Q: What does ML-DFT-r2SCAN give for hexagonal Au₈PdMg₃(11-20) (space group P6₃/mmc, No. 194)?
A: The work function is 4.58 eV.

Q: What does ML-r2SCAN+rVV10 give for orthorhombic AgYTeSe (space group Imm2, No. 44)?
A: The hole mass is 0.41 m_e.

Q: What does ML-r2SCAN+rVV10 with HSE06 band edges give for an Ag (111) coating on Mg-terminated KMgF₃ (001) (cubic perovskite type)?
A: The electron barrier is 4.71 eV.

Task: estimate the ML-DFT-HSE06 result for amorphous Ge59Ti27La14 oxynitride with 17% N (remark: a learned potential made the glass).
Answer: predicted gap with tail states 3.68 eV

Task: estimate the ML-DFT-r2SCAN result for trigonal Zn₂Au₂ErLa (space group P-3m1, No. 164).
Answer: plasma frequency 4.44 eV

Q: What does ML-r2SCAN with hybrid band edges give for amorphous Nb0.7In0.3O2.2 on 4H-SiC (remark: a learned potential made the glass; this method failed a lab check)?
A: The electron barrier is -0.30 eV.

Q: What does ML-DFT-r2SCAN give for a neutral neodymium-site vacancy in tetragonal Ir₄NdCsSi₄ (space group P4mm, No. 99) (Nd-rich conditions)?
A: The formation energy is 4.76 eV.

Q: What does ML-DFT-r2SCAN give for cubic PdZn₂Mg₆YCa(110) (space group Fm-3m, No. 225)?
A: The work function is 3.39 eV.

Task: estimate the ML-DFT-HSE06 result for trigonal V₂InBiO₈ (space group P-3m1, No. 164).
Answer: electronic permittivity 3.96

Task: estimate the ML-r2SCAN+rVV10 result for a Mo (110) coating on TaN-terminated Ta₂N (11−21) (ε-Fe2N type) (remark: this method failed a lab check).
Answer: work of separation 4.67 J/m²

Q: What does ML-r2SCAN+rVV10 give for a bilayer of CdCa₂O₂Cl₂ (remark: this method failed a lab check)?
A: The work of separation is 0.321 J/m².

Q: What does ML-DFT-r2SCAN give for CaTiN2 (space group P4/nmm) (remark: without LO-TO splitting)?
A: The highest zone-center phonon frequency is 836 cm⁻¹.

Task: estimate the ML-r2SCANh result for monoclinic Na₄ScGa₃S₈O₃₂ (space group C2/m, No. 12).
Answer: formation energy -1.86 eV per atom

Task: estimate the ML-DFT-r2SCAN result for amorphous SiO2/HfO2 with an oxide layer of 75% Nb and 25% C (remark: a learned potential made the glass; this method failed a lab check; the HfO2 is largely crystalline).
Answer: threshold shift -0.290 V

Q: What does ML-r2SCAN+rVV10 give for trigonal HfInTe₂(20-23) (space group P-3m1, No. 164)?
A: The work function is 4.02 eV.

Q: What does ML-G0W0 with spin-orbit coupling give for orthorhombic AlYSe₃ (space group Ama2, No. 40)?
A: The predicted band gap is 3.45 eV.